However they are worded, all statements below give machine-learned estimates of the named method's results, not calculations or measurements. Some random noise has been added.

At the ML-HSE06 level, the binding energy (positive if they attract) (between neutral defects) for the complex formed by lithium in an interstitial position and chlorine in an interstitial position in diamond-cubic germanium (Fd-3m) is 0.32 eV.
For a complex of a Zn atom occupying a B lattice site and interstitial C in zincblende AsB, the binding energy (positive if they attract) (between neutral defects) at the ML-HSE06 level of theory is about 0.9 eV.
The table lists the ML-r2SCAN+rVV10 impurity-modified work of separation for the Pt (111)-on-fluorite-structured CeO2 (111) interface carrying 0.92 ML of P (remark: this method failed a lab check: a work of adhesion's change between two substrates) as 0.9 J/m².
For Te on the Si sublattice at the buried interface of PdSn3-covered Si (001) (remark: an idealized interface), the segregation energy (best interface site versus semiconductor bulk, negative values favour pile-up) at the ML-r²SCAN level of theory is -2.1 eV.
We consider Pt3Sn on Ge (001) with substitutional Be on the Ge site at the interface (remark: an idealized interface), for which the ML-r²SCAN segregation energy (best interface site versus semiconductor bulk, negative values favour pile-up) is -0.6 eV.
Question: For P on O's site next to interstitial Nb in theta-Al2O3 (C2/m), what is the binding energy (positive if they attract) (between neutral defects) in ML-HSE06? Answer: about 5.4 eV.
Evaluating the pairwise binding energy for B substituting for W and an extra Nb atom on the monolayer in adjacent positions in the 1L WSe2 lattice (remark: all defects neutral) with ML-HSE06 gives 4.9 eV.
The ML-HSE06 functional places the binding energy (positive if they attract) (between neutral defects) for a pair made of gallium-site hafnium and oxygen-site bromine (Hf_{Ga}–Br_{O}) in monoclinic gallium(III) oxide at -0.8 eV.
For Nb on Si's site next to interstitial Ag in zinc-blende SiGe (F-43m, an ordered alloy), ML-HSE06 gives the complex binding energy (neutral defects, energy released on pairing) as 2.51 eV.
Using ML-r²SCAN, we find that the bulk-to-interface transfer energy (dopant energy at the best interface site minus that in the semiconductor) for one Co atom in an interstitial position at the plane of contact between Zr5Si3 and Si (111) (remark: an idealized interface) is about -2.6 eV.
The table lists the ML-HSE06 binding energy (positive means attraction) for neutral defects for the P–Sb complex (P$_\text{Sc}$–Sb$_\text{O}$) in C-type scandium oxide as 4.4 eV.
Next is a single Se4V defect in Si after capturing an extra N atom between lattice sites, where ML-HSE06 puts the incremental binding energy (separate cluster and interstitial minus the combined complex, all neutral) at 0.23 eV.
[ML-HSE06] The pair binding energy for neutral pair from neutral constituents (positive if bound) for an indium–tungsten defect pair (In(Si)–W(i)) in zinc-blende Si0.5Ge0.5 (alloy with ordered site occupancy) is about 1.00 eV.
